{"compound": "rhombohedral perovskite-structured LaAlO3(11−20)/Pt(111) interface", "method": "ML-r2SCAN+rVV10", "remark": "this method failed a lab check", "interfacial work of separation [J m⁻²]": 1.34}
{"compound": "amorphous Si77Hf15Co8 oxide", "method": "ML-r2SCAN with HSE06's shift", "remark": "a learned potential made the glass; this method failed a lab check", "estimated Tauc gap [eV]": 5.54}
{"compound": "Zn2GaPN4", "space_group": "I-4", "system": "Sc on Zn's site", "method": "ML-r2SCAN with HSE06 band edges", "remark": "further charges may be stable", "ε(+/0) − E_v [eV]": 3.76}
{"compound": "melt-quenched amorphous Sb33In11Te54Se2", "method": "ML-r2SCAN+rVV10", "remark": "a learned potential made the glass", "formation energy [eV atom⁻¹]": -0.09}
{"compound": "MgCu2-type ScNi2(100) on top of rhombohedral Bi2Se3(0001)", "method": "ML-r2SCAN+rVV10 with HSE06 band edges", "remark": "this method failed a lab check", "n-type barrier height [eV]": -0.54}
{"compound": "amorphous Au68Ti32 oxide", "method": "ML-r²SCAN", "remark": "a learned potential made the glass", "static dielectric constant ε_0": 20.1}
{"compound": "Sn4InMg3", "space_group": "R-3m, #166", "method": "ML-r²SCAN", "B_0 [GPa]": 48.0}
{"compound": "wurtzite-structured BeO(11−20)/Al3Sc(111) interface", "method": "ML-r2SCAN+rVV10 with HSE06 band edges", "n-type barrier height [eV]": 4.63}
{"compound": "Cu3Ti3N", "space_group": "Fd-3m, #227", "method": "ML-HSE", "estimated E_gap [eV]": 0.00}
{"compound": "BP3O6N2", "space_group": "P1, #1", "method": "ML-r2SCAN0", "high-frequency dielectric constant": 2.69}
{"compound": "TaNaSi3O9", "space_group": "P-6c2, #188", "method": "ML-r²SCAN", "E_form [eV atom⁻¹]": -2.99}
{"compound": "(112) Au2InNi2Li2Si surface", "space_group": "P-4m2, #115", "method": "ML-RPBE", "RPBE-calculated hydrogen adsorption energy ΔE_H* [eV]": -0.28}
{"compound": "Y5Ag2Bi", "space_group": "P-421m", "method": "ML-r²SCAN", "intraband plasma frequency [eV]": 1.57}
{"compound": "HgAs2", "space_group": "I4122, #98", "system": "substitutional Se impurity at the As site", "method": "ML-r2SCAN+rVV10 with HSE06 band edges", "remark": "further charges may be stable", "ε(+/0) − E_v [eV]": 0.50}
{"compound": "(100) TaK2F7 surface", "space_group": "P21, #4", "system": "from the bulk band edges", "method": "ML-HSE", "IP [eV]": 9.20}
{"compound": "P6222 NbGe2(10-10) on R-3m MgB9N(0001)", "method": "ML-r2SCAN+rVV10 with HSE06 band edges", "remark": "this method failed a lab check", "n-type barrier height [eV]": 1.07}